ML estimates for possibly hypothetical materials (not calculations):

formula, method, remark, VBM of KTa0.75Sb0.25O3 relative to NaNbO3 [eV]
KSb0.25Ta0.75O3/NaNbO3 heterostructure on Ba0.5Pb0.5TiO3(001), an ML model of a dielectric-dependent hybrid + spin-orbit coupling, this method failed a lab check, -0.4